Estimated by a model fitted to DFT

When I4/mmm Mn2Au(001) with a Cmcm VB(010) overlayer is calculated with ML-estimated r2SCAN+rVV10, the work of interfacial separation is 4.4 J/m^2. When Cmcm CaPtO3(010) with a Pm-3m NiAl(110) overlayer is calculated with ML-estimated r2SCAN+rVV10 (remark: this method failed a lab check: work of separation), the work of interfacial separation is 2.86 J/m^2. We ran ML-estimated r2SCAN+rVV10 on I4/mmm MoSi2(001) with a P6/mmm SrAg5(10-10) overlayer and found that its work of interfacial separation is 2.06 J/m^2. When Pnma SrHfO3(101) with a P4/nmm LaSF(001) overlayer is calculated with ML-estimated r2SCAN+rVV10, the work of interfacial separation is 1.46 J/m^2. When Pmmn CrSBr(001) on R-3m KBiS2(11-20) is calculated with ML-estimated r2SCAN+rVV10, the work of interfacial separation is 0.26 J/m^2. We ran ML-estimated r2SCAN+rVV10 on P4/mmm Ba2Nb5O9(001) on Fm-3m Ir(100) and found that its work of interfacial separation is 2.67 J/m^2. When Fd-3m TiW(100) [bcc (100)] with a Cmcm NiB(110) overlayer is calculated with ML-estimated r2SCAN+rVV10, the work of interfacial separation is 4.75 J/m^2. We ran ML-estimated r2SCAN+rVV10 on Ia-3 Gd2O3(110) with a C2/m Zn2V2O7(021) overlayer and found that its work of interfacial separation is 1.63 J/m^2. We ran ML-estimated r2SCAN+rVV10 on Pm-3m RbMnF3(100) with a P63mc BeO(10-10) overlayer and found that its work of interfacial separation is 1.26 J/m^2. When P42/nmc ZrO2(001) with an Ama2 Sr2SnS4(100) overlayer is calculated with ML-estimated r2SCAN+rVV10, the work of interfacial separation is 0.57 J/m^2. When I-42d ZnGeAs2(110) with a P63/mmc Cd(10-10) overlayer is calculated with ML-estimated r2SCAN+rVV10 (remark: this method failed a lab check: work of separation), the work of interfacial separation is 1.01 J/m^2. We ran ML-estimated r2SCAN+rVV10 on Fm-3m MgSe(100) with an I4/mcm Zr2Si(101) overlayer (remark: this method failed a lab check: work of separation) and found that its work of interfacial separation is 1.22 J/m^2.